The following values are all machine-learning estimates of the named functional's results, rather than calculations or measurements. Some random noise has been added.

Surrogate r2SCAN puts the segregation energy (final minus initial energy as the dopant leaves the semiconductor interior for the best interface site) for Sc at an interstitial site at an interface site in the Y2In (relaxed from COD 1539401)/Si(001) stack (remark: an idealized interface) at -0.56 eV.
For a system consisting of the interface between Ta(110) and C-ended Ti3AlC(111) (antiperovskite structure) containing H at 1/2 monolayer coverage (remark: this method has passed no lab check, and failed one on pairs that react), the surrogate r2SCAN+rVV10 relaxed adhesion energy (work per area to split the interface, minimized over which surface keeps the impurity) is 4.69 J/m2.
The short answer is that the surrogate r2SCAN relaxed film-substrate work of separation for an interface holding F at a coverage of 1.07 ML between Mg(0001) and bixbyite-type Sc2O3(110) (remark: not checked against measurements) is about 1.09 J/m².
What does surrogate r2SCAN give for the solute segregation energy (energy with the dopant at its preferred interface site less that with it in the semiconductor) of B substituting for Si at an interface site in the amorphous Ta0.9Nb0.1O2.5/Si(001) stack (remark: an idealized interface; a learned potential made the glass)? -0.5 eV.
We consider a pair of adjacent defects in monolayer MoSe2 comprising an adsorbed Pt atom and an extra Nb atom on the monolayer (remark: all defects neutral), for which the surrogate HSE06 pairwise binding energy is 3.5 eV.
The surrogate r2SCAN functional places the dopant segregation energy (best interface site relative to the semiconductor interior, negative if the interface is preferred) for a single N interstitial at the Pt3Sn/Si(001) interface (remark: an idealized interface) at -2.3 eV.
